# Estimates from a network trained on simulations for known or invented materials

BaCd2As2 (P-3m1), neutral Ba vacancy, Ba-rich by ML-r²SCAN+rVV10 -> defect formation energy 4.7 eV
tricalcium tungstate (Ca3WO6) (R-3), substitutional Sm impurity at the Ca site, optimal growth conditions for forming the defect by ML-r²SCAN with HSE06 band edges (remark: further charges may be stable) -> formation energy for E_F in the middle of the band gap -0.9 eV